M-LiTa<sub>3</sub>O<sub>8</sub>, molybdenum at the tantalum position by ML-HSE06 hybrid DFT (remark: further charges may be stable) -> (-1/0) level relative to the valence band maximum 3.8 eV
BaGeSi3O9 (space group P-6c2), B on Si's site by ML-HSE06 hybrid DFT (remark: further charges may be stable) -> (-1/0) level relative to the valence band maximum 1.3 eV
rhombohedral La<sub>2</sub>Mg<sub>2</sub>Te<sub>5</sub> (space group R-3, No. 148), nitrogen at the tellurium position by ML-r2SCAN+rVV10 with HSE06 band edges (remark: further charges may be stable) -> (-1/0) level relative to the valence band maximum 0.1 eV
cubic Na<sub>3</sub>SbO<sub>3</sub> (space group I-43m, No. 217), tin at the antimony position by ML-HSE06 hybrid DFT (remark: further charges may be stable) -> (-1/0) level relative to the valence band maximum 1.9 eV
GeSiSe3 (space group P21/c), Se on Si's site by ML-HSE06 hybrid DFT (remark: further charges may be stable) -> (-1/0) level relative to the valence band maximum 1.0 eV
K4Rb2Zn9O12 (space group I-4m2), N on O's site by ML-HSE06 hybrid DFT (remark: further charges may be stable) -> (-1/0) level relative to the valence band maximum 1.9 eV
trigonal SrSi<sub>4</sub>O<sub>9</sub> (space group P321, No. 150), silicon interstitial by ML-HSE06 hybrid DFT (remark: further charges may be stable) -> (-1/0) level relative to the valence band maximum 5.1 eV
triclinic ZnIn<sub>2</sub>Se<sub>2</sub>S<sub>2</sub> (space group P1, No. 1), lithium at the zinc position by ML-DD-RSH-CAM (remark: further charges may be stable) -> (-1/0) level relative to the valence band maximum 0.5 eV
Y3Ga5O12 (space group Ia-3d), Sc on Y's site by ML-HSE06 hybrid DFT (remark: further charges may be stable) -> (-1/0) level relative to the valence band maximum 5.4 eV
hexagonal carborundum (space group P6<sub>3</sub>mc, No. 186), titanium at the silicon position by ML-HSE06 hybrid DFT (remark: further charges may be stable) -> (-1/0) level relative to the valence band maximum 3.0 eV
orthorhombic BaBe<sub>2</sub>Si<sub>2</sub>O<sub>7</sub> (space group Pmn2<sub>1</sub>, No. 31), phosphorus at the beryllium position by ML-HSE06 hybrid DFT (remark: further charges may be stable) -> (-1/0) level relative to the valence band maximum 5.9 eV
BaSrAl2B2O8 (space group I-42d), Al on B's site by ML-DD-RSH-CAM (remark: further charges may be stable) -> (-1/0) level relative to the valence band maximum 7.8 eV